Machine-learning estimates, not calculations

ML-estimated r2SCAN+rVV10 predicts that Fm-3m Co2FeAl(111) on P63/mmc InGaO3(10-12) (remark: this method failed a lab check: work of separation) has a work of separation of 2.08 J/m².

ML-estimated r2SCAN+rVV10 gives Ni (001) on an Al-ended Ti2AlC (0001) (211 MAX type) substrate (remark: this method has passed no lab check, and failed one on pairs that react) a work of separation of 4.68 J/m².

ML-estimated r2SCAN+rVV10 gives Ti3B4 (001) deposited on Ti3AlC2 (0001) a work of separation of 3.14 J/m².

ML-estimated r2SCAN+rVV10 predicts that ScSi (010) deposited on TmOI (001) (remark: this method failed a lab check: work of separation) has a work of separation of 0.57 J/m².

ML-estimated r2SCAN+rVV10 predicts that R-3 CaSnO3(10-14) on P-43m Cu3NbSe4(110) has a work of separation of 1.03 J/m².

ML-estimated r2SCAN+rVV10 gives LiGa (100) deposited on Hf (10-10) a work of separation of 2.53 J/m².

ML-estimated r2SCAN+rVV10 gives YbHg (100) deposited on LaZn (110) a work of separation of 2 J/m².

ML-estimated r2SCAN+rVV10 gives Pmmn Cu3Al(001) on I4/mmm TiAl3(101) a work of separation of 3.13 J/m².

ML-estimated r2SCAN+rVV10 gives SrMg (111) deposited on YZn (100) a work of separation of 1.83 J/m².

ML-estimated r2SCAN+rVV10 predicts that Al (100) deposited on FeNi3 (100) has a work of separation of 4.63 J/m².

ML-estimated r2SCAN+rVV10 predicts that Pm-3m ScAl3(110) on P42/nmc HfO2(100) (remark: this method failed a lab check: work of separation) has a work of separation of 1.6 J/m².

ML-estimated r2SCAN+rVV10 predicts that Pmmn Ag3Sn(001) on Pnma PdGe(011) has a work of separation of 1.57 J/m².

ML-estimated r2SCAN+rVV10 predicts that Pnma ZrPtGe(001) on P42/nmc Nb4O5(100) has a work of separation of 3.42 J/m².

ML-estimated r2SCAN+rVV10 predicts that NbIr3 (100) deposited on Ir3Ge7 (100) has a work of separation of 4.02 J/m².

ML-estimated r2SCAN+rVV10 predicts that P4/mmm MnGa(001) on Fm-3m NaCl(110) (remark: this method failed a lab check: work of separation) has a work of separation of 0.48 J/m².

ML-estimated r2SCAN+rVV10 gives TaRu (101) deposited on PrOI (001) (remark: this method failed a lab check: work of separation) a work of separation of 0.5 J/m².

ML-estimated r2SCAN+rVV10 predicts that YH2 (111) deposited on V2B3 (010) has a work of separation of 2.73 J/m².

ML-estimated r2SCAN+rVV10 gives CuRhO2 (10-14) deposited on XeF2 (101) a work of separation of 0.46 J/m².

ML-estimated r2SCAN+rVV10 gives B6O (0001) deposited on hexagonal MoS2 (0001) a work of separation of 0.76 J/m².

ML-estimated r2SCAN+rVV10 predicts that Re (0001) deposited on Sb (0001) has a work of separation of 1.87 J/m².

ML-estimated r2SCAN+rVV10 gives NdPt2 (111) deposited on Ti3Se4 (10-10) a work of separation of 2.09 J/m².

ML-estimated r2SCAN+rVV10 predicts that V3Si (100) deposited on Pt (111) has a work of separation of 5.38 J/m².

ML-estimated r2SCAN+rVV10 gives NbTe2 (10-1) deposited on Nb3B4 (001) a work of separation of 1.94 J/m².

ML-estimated r2SCAN+rVV10 gives hexagonal MoS2 (0001) deposited on Si (110) a work of separation of 0.42 J/m².

ML-estimated r2SCAN+rVV10 gives LaMg2 (110) deposited on HfMo2 (110) a work of separation of 2.9 J/m².

ML-estimated r2SCAN+rVV10 gives Zn2SnO4 (010) [spinel (110)] deposited on CuGaSe2 (101) a work of separation of 0.82 J/m².

ML-estimated r2SCAN+rVV10 gives Sn (100) deposited on Ba2ZnBi2 (110) (remark: this method failed a lab check: work of separation) a work of separation of 0.81 J/m².

ML-estimated r2SCAN+rVV10 predicts that Nb(110) on Ta-ended Ta2N(10−11) (ε-Fe2N structure) (remark: this method has passed no lab check, and failed one on pairs that react) has a work of separation of 4.48 J/m².

ML-estimated r2SCAN+rVV10 predicts that Pm-3m SrMg(110) on Fm-3m VN(100) has a work of separation of 1.4 J/m².

ML-estimated r2SCAN+rVV10 predicts that Ir(001) on Na2O(110) (antifluorite structure) (remark: this method failed a lab check: a work of adhesion's change between two substrates) has a work of separation of 1.72 J/m².

ML-estimated r2SCAN+rVV10 gives PbI2 (0001) deposited on Ag2BaS2 (0001) a work of separation of 0.37 J/m².

ML-estimated r2SCAN+rVV10 predicts that LaPt2 (111) deposited on trigonal SiO2 (10-10) (remark: this method failed a lab check: work of separation) has a work of separation of 3.37 J/m².